Compound & Symmetry & Case & Functional & Remark & Result \\
\hline
Y36W5MoO72 & No. 2 & - & ML-DFT (r2SCAN) & - & average electron effective mass 14.7 m_0 \\
lanthanum dititanate (La2Ti2O7) & No. 227 & single La ↔ Ti site swap, charge: 0 & ML-r2SCAN+U & - & E_f (close antisite pair) 2.82 eV \\
interface between Ru3Hf and a-HfSiO4 & - & - & ML-DFT (r2SCAN) & a learned potential made the glass & unrelaxed interfacial separation energy per unit area 1.82 J/m2 \\
Gd4AgRh & No. 216 & - & ML-DFT (r2SCAN) & - & heat of formation -0.41 eV/atom \\